These calculated values have been blurred a little, so none is exact

Calculations on S on the O site paired with an O atom at an interstitial site in baddeleyite-type HfO2 with approximate HSE06 yield an energy gain upon S_O(0) + O_i(-2) → S_O–O_i(-2) of 0.75 eV.

With approximate HSE06, we obtain for Pt occupying one Si site and N substituting for Si on neighbouring sites in silicon a binding energy of the neutral pair of 1.06 eV.

Calculations on Si interstitial, q = 0 in CdTe [F-43m] (zinc-blende) with approximate r2SCAN yield a migration barrier (in all three dimensions) of 0.22 eV.

Calculations on the nearest-neighbour configuration of Al occupying one Ga site and one Mg atom in place of a host Zn atom in InGaZnO4 [P2/m] (an ordered alloy) with approximate HSE06 yield a binding energy with the Fermi level at the conduction band's bottom of 0.22 eV.

Calculations on silicon on the carbon site paired with a nitrogen atom at an interstitial site in 4H-SiC with approximate HSE06 (remark: Si_C–N_i(0) is lower with its parts further apart; Si_C–N_i can rearrange into a lower defect; N_i can rearrange into a lower defect) yield a binding energy with pair and constituents neutral of 0.68 eV.

With approximate HSE06, we obtain for F on O's site next to interstitial O in monoclinic Ga2O3 (remark: the host may rearrange around F_O–O_i(+2); the host may rearrange around F_O–O_i(+1)) a position of the +2/+1 level above the VBM of 0.83 eV.

With approximate HSE06, we obtain for Sc on Mg's site next to a vacancy of Mg in rock-salt MgO a transition level above valence band (+2/+1) of -0.35 eV.

Calculations on interstitially diffusing Ru in the +1 charge state in GeO2 [P3121] (α-quartz, unpaired electrons: 3) with approximate HSE06 yield a migration energy (along [0 0 1]) of 0.15 eV.

Calculations on interstitially diffusing W in charge state 0 in zinc-blende ZnTe (unpaired electrons: 4) with approximate r2SCAN (remark: The search reached its limit of time before it had tried every likely hop, so a lower path is likelier than usual) yield a migration energy (in all three dimensions) of 0.77 eV.

With approximate HSE06, we obtain for Hf_int, q = +2 in fluorite CaF2 (unpaired electrons: 2) an energy barrier for diffusion (excluding formation) (in all three dimensions) of 2.35 eV.

Calculations on Zn substituting for Ga in hexagonal GaN with approximate HSE06 yield a ε(0/-1) above the valence band maximum of -0.28 eV.

Calculations on P replacing a C atom paired with S replacing a C atom in diamond with approximate HSE06 yield a fixed-charge binding energy (q = +1) of -0.23 eV.

With approximate r2SCAN, we obtain for diffusing Pt interstitials with charge +2 in SrTiO3 (tetragonal) a long-range migration barrier (in all three dimensions) of 3.43 eV.

With approximate HSE06, we obtain for one Cl atom in place of a host O atom in the first coordination shell of an empty O lattice site in monoclinic ZrO2 [P21/c] a +1/0 charge-state transition energy above the VBM of 4.87 eV.

With approximate HSE06, we obtain for a nearest-neighbor pair of a S vacancy and a S vacancy in 2H-MoS2 a binding energy associated with v_S(0) + v_S(0) → v_S–v_S(0) of 0.02 eV.

With approximate HSE06, we obtain for the Te_As-Te_As complex in zinc-blende AlAs (remark: the host may rearrange around Te_As–Te_As(0)) a +2/0 level below the conduction band minimum of 0.31 eV.

With approximate HSE06, we obtain for the nearest-neighbour pair of Sb substituting for Sn and H at an interstitial site in rutile SnO2 a binding energy (positive if they attract) (Fermi level at the valence band's top) of 0.04 eV.

With approximate HSE06, we obtain for a nearest-neighbor pair of a H interstitial and Zr at a La site in hexagonal La2O3 a binding energy (attraction positive) for Zr_La(+1) + H_i(-1) → Zr_La–H_i(0) of 0.51 eV.

With approximate HSE06, we obtain for scandium substituting for aluminum beside carbon substituting for nitrogen in wurtzite AlN (remark: C_N–Sc_Al(+4) may not be converged; C_N(+4) may not be converged) a stabilization energy of the pair in C_N(+4) + Sc_Al(0) → C_N–Sc_Al(+4) of 0.75 eV.

Calculations on O on P's site next to a vacancy of P in zinc-blende GaP with approximate HSE06 (remark: the host may rearrange around O_P–v_P(0); O_P–v_P can rearrange into a lower defect; v_P can rearrange into a lower defect) yield an energy lowering upon pairing, O_P(+1) + v_P(-1) → O_P–v_P(0) of 1.4 eV.

Calculations on Sn at a site normally held by In directly beside a single In vacancy in zinc-blende InP with approximate HSE06 (remark: Sn_In–v_In(0) can rearrange into a lower defect; Sn_In–v_In can rearrange into a lower defect; v_In can rearrange into a lower defect) yield a binding energy (positive if they attract) (Sn_In(+1) + v_In(-1) → Sn_In–v_In(0)) of 0.26 eV.

With approximate HSE06, we obtain for a complex of one Sn atom in place of a host Zn atom and the Sn_Zn substitutional defect at nearest-neighbour separation in wurtzite ZnO (remark: at or just beyond a band edge in HSE06) a position of the +2/0 level above the VBM of 2.72 eV.

Calculations on a vacancy on the La sublattice immediately neighbouring the V_O defect in rhombohedral LaAlO3 with approximate HSE06 yield a pair binding energy at total charge -2 of 0.21 eV.

Calculations on C_i [-2] in Si3N4 (β-phase) with approximate r2SCAN yield a rate-limiting migration barrier (along [0 0 1]) of 1.42 eV.

With approximate HSE06, we obtain for B-site Ti with an adjacent B vacancy [-2] in BN (zinc-blende) a diffusion barrier (in all three dimensions) of 4.99 eV.

With approximate HSE06, we obtain for the first-neighbour pair formed by the Y_Ti substitutional defect and Mg at a site normally held by Ti in anatase TiO2 [I41/amd] a ε(-1/-3) referenced to the valence band edge of 1.24 eV.

Calculations on C substituting for Al next to a missing O atom in α-Al2O3 with approximate HSE06 (remark: a lower state of C_Al–v_O(+4) may be missing; C_Al–v_O(+4) may not be converged; C_Al–v_O can rearrange into a lower defect) yield a binding energy (positive if they attract) (C_Al(+2) + v_O(+2) → C_Al–v_O(+4)) of 0.58 eV.

With approximate HSE06, we obtain for substitutional nitrogen on the oxygen sublattice paired with a V_Sc vacancy in bixbyite Sc2O3 a binding energy evaluated at mid-gap of 0.91 eV.

Calculations on F in place of one O atom next to a vacancy on the O site in litharge-type SnO with approximate HSE06 yield an equilibrium binding energy at mid-gap of -0.06 eV.

With approximate HSE06, we obtain for a nearest-neighbor pair of W at a Hf site and substitutional Ga on the Hf sublattice in HfZrO4 [Pc] (an ordered alloy) (remark: a level of Ga_Hf–W_Hf may be missing) a 0/-1 ionization level above the VBM of 4.47 eV.

With approximate HSE06, we obtain for the first-neighbour pair formed by the C-on-Si substitution and K at an interstitial site in α-quartz SiO2 (remark: the host may rearrange around C_Si–K_i(-1); the host may rearrange around K_i(-1)) a pair binding energy (C_Si(0) + K_i(-1) → C_Si–K_i(-1)) of 2.22 eV.